Surrogate-model predictions

{"compound": "rutile TiO2", "space_group": "P42/mnm", "system": "Ba on Ti's site next to Be on Ti's site", "method": "estimated HSE06", "remark": "shallow levels aren't counted", "transition level above valence band (0/-2) [eV]": 0.85}
{"compound": "wurtzite GaN", "system": "substitutional boron on the gallium sublattice next to silicon at a nitrogen site", "method": "ML-HSE06", "remark": "shallow levels aren't counted", "thermodynamic charge transition level (+1/0) from the valence band [eV]": 1.29}
{"compound": "hexagonal La2O3", "system": "O monovacancy directly beside Ca on the La sublattice", "method": "surrogate HSE06", "remark": "shallow levels aren't counted", "location of ε(+1/0) above the valence band edge [eV]": 3.97}
{"compound": "c-BN", "system": "C_B substitutional defect and the Ti-on-B substitution on neighbouring sites", "method": "ML-predicted HSE06", "remark": "shallow levels aren't counted", "(+1/0) level measured from the valence band maximum [eV]": 4.24}
{"compound": "bixbyite Y2O3", "system": "Mo substituting for Y immediately neighbouring N occupying one O site", "method": "ML-estimated HSE06", "remark": "shallow levels aren't counted", "0/-1 level relative to the VBM [eV]": 4.48}
{"compound": "rock-salt MgO", "system": "Ga_Mg-Hf_Mg complex", "method": "ML-predicted HSE06", "remark": "shallow levels aren't counted", "0/-1 level, VBM-referenced [eV]": 6.15}
{"compound": "α-Al2O3", "space_group": "R-3c", "system": "single C atom replacing O and the N_i defect on neighbouring sites", "method": "estimated HSE06", "remark": "shallow levels aren't counted", "transition level above valence band (0/-1) [eV]": 4.58}
{"compound": "beta-Ga2O3", "space_group": "C2/m", "system": "nearest-neighbour configuration of Hf on the Ga sublattice and As occupying one O site", "method": "ML-predicted HSE06", "remark": "shallow levels aren't counted", "ε(+1/0) referenced to the valence band edge [eV]": 2.15}
{"compound": "α-quartz SiO2", "system": "single O interstitial immediately neighbouring interstitial Li", "method": "surrogate HSE06", "remark": "shallow levels aren't counted", "+1/0 thermodynamic level (from VBM) [eV]": 2.7}
{"compound": "monoclinic HfO2", "system": "nearest-neighbour configuration of F occupying one O site and a single Ag atom replacing Hf", "method": "ML-predicted HSE06", "remark": "shallow levels aren't counted", "energy of the +1/0 transition above the valence band top [eV]": 0.61}
{"compound": "Cu2O", "space_group": "Pn-3m", "system": "Ni_Cu substitution next to interstitial C", "method": "surrogate HSE06", "remark": "shallow levels aren't counted", "position of the +1/0 level above the VBM [eV]": 0.94}
{"compound": "4H-SiC", "system": "Ag-on-C substitution next to a single Al atom replacing Si", "method": "surrogate HSE06", "remark": "shallow levels aren't counted", "location of ε(0/-1) above the valence band edge [eV]": 1.52}
{"compound": "α-Ge", "system": "Ga on Ge's site next to Pd on Ge's site", "method": "ML-estimated HSE06", "remark": "shallow levels aren't counted", "ε(0/-1) − E_V [eV]": 0.33}
{"compound": "diamond cubic Si", "space_group": "Fd-3m", "system": "F_i-Li_i pair", "method": "ML-HSE06", "remark": "shallow levels aren't counted", "ε(+2/0) above the valence band maximum [eV]": 0.29}
{"compound": "cubic diamond (C)", "system": "complex of Mg at a C site and a Fe_i interstitial", "method": "ML-estimated HSE06", "remark": "shallow levels aren't counted", "+1/0 level, VBM-referenced [eV]": 1.68}
{"compound": "InGaZnO4", "space_group": "P2/m", "system": "nearest-neighbour pair of the Ca_Zn substitutional defect and the Si-on-In substitution, an ordered alloy", "method": "ML-HSE06", "remark": "shallow levels aren't counted", "transition level above valence band (+2/+1) [eV]": 0.03}
{"compound": "Hf0.5Zr0.5O2 in hafnia's polar orthorhombic form, with Hf and Zr in alternate (001) planes", "system": "complex of W on the Hf sublattice and substitutional Al on the Hf site at nearest-neighbour separation", "method": "ML-predicted HSE06", "remark": "shallow levels aren't counted", "+1/0 level, VBM-referenced [eV]": 3.36}
{"compound": "α-SnO", "space_group": "P4/nmm", "system": "K_Sn substitution beside a Ba_Sn substitution", "method": "ML-estimated HSE06", "remark": "shallow levels aren't counted", "transition level for 0/-1 relative to the VBM [eV]": 0.26}
{"compound": "monoclinic ZrO2", "space_group": "P21/c", "system": "Mg on the Zr sublattice with the Cr_i defect as its nearest neighbour", "method": "ML-predicted HSE06", "remark": "shallow levels aren't counted", "energy of the -1/-2 transition above the valence band top [eV]": 4.48}
{"compound": "molybdenite (MoS2)", "space_group": "P63/mmc", "system": "Mg_Mo-O_S complex", "method": "surrogate HSE06", "remark": "shallow levels aren't counted", "transition level above valence band (-1/-2) [eV]": 0.63}
{"compound": "wurtzite AlN", "space_group": "P63mc", "system": "nearest-neighbor pair of a Sr_Al substitution and a Cd_Al substitution", "method": "estimated HSE06", "remark": "shallow levels aren't counted", "ε(+1/0) − E_V [eV]": 0.63}
{"compound": "tetragonal SrTiO3", "system": "Ge on Sr's site next to Mg on Sr's site", "method": "surrogate HSE06", "remark": "shallow levels aren't counted", "thermodynamic 0/-2 level above the valence band [eV]": 3.35}
{"compound": "cubic BAs", "system": "interstitial Cu atom next to substitutional Si on the B site", "method": "surrogate HSE06", "remark": "shallow levels aren't counted", "ε(+2/0) − E_V [eV]": 1.12}
{"compound": "zinc-blende SiGe", "space_group": "F-43m", "system": "nearest-neighbour pair of C on the Si sublattice and N on the Si sublattice, an ordered alloy", "method": "ML-HSE06", "remark": "shallow levels aren't counted", "ε(0/-1) − E_V [eV]": 0.73}